# Surrogate-model predictions for real and hypothetical materials

* crystalline MoTi on an Al2O3 substrate: ML-r2SCAN (remark: a learned potential made the glass) work of separation W_sep without relaxation 3.56 J/m^2
* crystalline AgV on a ZrO2 substrate: ML-r2SCAN (remark: a learned potential made the glass) work of separation W_sep without relaxation 2.24 J/m^2
* crystalline NbVN2 on amorphous HfO2 with 7 O/nm² between them: ML-r2SCAN (remark: a learned potential made the glass) work of separation W_sep without relaxation 3.98 J/m^2
* largely disordered LaMg on a HfO2 substrate, interfacial oxygen 4.5 nm⁻²: ML-r2SCAN (remark: a learned potential made the glass) work of separation W_sep without relaxation 3.41 J/m^2
* GaZr on an Al2O3 substrate, interfacial oxygen 2 nm⁻²: ML-r2SCAN (remark: a learned potential made the glass) work of separation W_sep without relaxation 2.46 J/m^2
* crystalline Hf3AlC4 on a ZrO2 substrate, interfacial oxygen 4.5 nm⁻²: ML-r2SCAN (remark: a learned potential made the glass) work of separation W_sep without relaxation 4.23 J/m^2
* AgTi on an Al2O3 substrate: ML-r2SCAN (remark: a learned potential made the glass) work of separation W_sep without relaxation 1.37 J/m^2
* Nb3Rh on a ZrO2 substrate: ML-r2SCAN (remark: a learned potential made the glass) work of separation W_sep without relaxation 3.21 J/m^2
* largely disordered SrZr on amorphous HfSiO4 with 2 O/nm² between them: ML-r2SCAN (remark: a learned potential made the glass) work of separation W_sep without relaxation 2.96 J/m^2
* largely disordered La3W on a ZrO2 substrate: ML-r2SCAN (remark: a learned potential made the glass) work of separation W_sep without relaxation 4.20 J/m^2
* GaPt on an Al2O3 substrate: ML-r2SCAN (remark: a learned potential made the glass) work of separation W_sep without relaxation 1.06 J/m^2
* crystalline Ta3HfN4 on amorphous Al2O3: ML-r2SCAN (remark: a learned potential made the glass) work of separation W_sep without relaxation 1.04 J/m^2
* ReTi on a SiO2 substrate: ML-r2SCAN (remark: a learned potential made the glass) work of separation W_sep without relaxation 2.78 J/m^2
* Pb3Sr on an Al2O3 substrate: ML-r2SCAN (remark: a learned potential made the glass) work of separation W_sep without relaxation 1.20 J/m^2
* largely disordered CaTi on an Al2O3 substrate, interfacial oxygen 4.5 nm⁻²: ML-r2SCAN (remark: a learned potential made the glass) work of separation W_sep without relaxation 3.14 J/m^2
* crystalline Nb3TiC4 on amorphous HfO2 with 7 O/nm² between them: ML-r2SCAN (remark: a learned potential made the glass) work of separation W_sep without relaxation 2.83 J/m^2